Output of a DFT surrogate for real and hypothetical materials:

When Sr₂NiSi₃ (P6̄2m, No. 189) is calculated with ML-r²SCAN, the shear modulus is 43.0 GPa.

We ran ML-r²SCAN on a-Y₀.₆₁Si₀.₃₉O₁.₄₁N₀.₁₉ (remark: a learned potential made the glass) and found that its predicted band gap including tail states is 3.81 eV.

We ran ML-r²SCAN+rVV10 on a dilute Nb solute in Sn (R-3m) and found that its E_sol relative to the pure solute element is 2.31 eV.

We ran ML-r²SCAN on Eu₅Ta₂N₁₂ (C2/m, No. 12) and found that its compression modulus is 121 GPa.